Estimated by a model fitted to DFT

compound & system & method & remark & transition level above valence band (-2/-3) [eV] \\
\hline
diamond-cubic Ge & (Zn$_\text{Ge}$ + Mg$_\text{Ge}$) complex & ML-estimated HSE06 & shallow levels aren't counted & 0.49 \\